Please note that all values here are machine-learned estimates of the indicated method's results, not actual calculations or measurements. Some random noise has been added.

We report the ML-predicted HSE06 hybrid DFT binding energy (positive if they attract) (between neutral defects) for substitutional Te paired with an interstitial F atom (Te_Ge–F_i) in α-germanium as about 1.6 eV.
In the case of a vacant site bordered by one Te and one Be in substitutional positions in germanium (Ge), the total association energy (energy released when the vacancy and all dopants come together, all species neutral) from ML-predicted HSE06 hybrid DFT is 3.21 eV.
System: the Zn_i defect bound to a monovacancy with one Al substituted in its first shell in Si-I; functional: ML-predicted HSE06 hybrid DFT; trapping energy (energy released when the neutral cluster binds one more neutral interstitial): 4.26 eV.
In the case of P on Si's site next to interstitial Nb in zinc-blende SiGe (F-43m, an ordered alloy), the binding energy of the complex (positive if bound) for neutral pair from neutral constituents from ML-predicted HSE06 hybrid DFT is 0.7 eV.
Going by ML-predicted HSE06 hybrid DFT, the complex binding energy (neutral defects, isolated defects minus complex) for Bi on Ge's site next to interstitial S in diamond-cubic Ge (Fd-3m) should be about 0.90 eV.
With ML-predicted HSE06 hybrid DFT, the binding energy (positive if they attract) (between neutral defects) for a nearest-neighbor Al_Si–H_Ge pair in zinc-blende Si0.5Ge0.5 (F-43m, alloy with ordered site occupancy) is 1.3 eV.
The entry for an interstitial Cr atom attached to the Si3V complex in diamond-cubic Ge (Fd-3m) records the ML-predicted HSE06 hybrid DFT neutral-interstitial binding energy as 3.8 eV.
The ML-predicted HSE06 hybrid DFT interstitial detachment energy (cost of moving the added interstitial far from the cluster, all species neutral) for one H atom in an interstitial position trapped by a cluster of four S substituted next to a vacancy in diamond-cubic germanium (Fd-3m, #227) is about 1.6 eV.
The ML-predicted HSE06 hybrid DFT number for the neutral-interstitial binding energy of diamond cubic Si (Fd-3m) containing an interstitial Ag atom attached to a complex of one vacancy and four Be on adjoining lattice sites is 2.94 eV.
In the ML-predicted HSE06 hybrid DFT description of Ba on Ge's site next to interstitial N in zinc-blende SiGe (F-43m, an ordered alloy), the pair binding energy (positive if bound) for neutral pair from neutral constituents is 2.7 eV.
Applied to a cluster of one Mg substituted next to a vacancy in Ge after capturing an extra Cu atom between lattice sites (remark: all defects neutral), ML-predicted HSE06 hybrid DFT gives the stepwise interstitial binding energy as 2.4 eV.
We report the ML-predicted HSE06 hybrid DFT stepwise interstitial binding energy for the Mo interstitial trapped by a vacancy with three C on neighbouring lattice sites in diamond-cubic Ge (Fd-3m) (remark: all defects neutral) as 4.45 eV.
ML-predicted HSE06 hybrid DFT puts the binding energy (positive if they attract) (between neutral defects) for the Na_Si-Zn_Ge complex in zinc-blende SiGe (alloy in an ordered configuration) at 1.6 eV.
This section concerns the molybdenum–calcium complex (Moᵢ–Ca_{Si}) in silicon-I, whose pairing energy (neutral pair from neutral constituents, positive = bound) in ML-predicted HSE06 hybrid DFT is 2.98 eV.
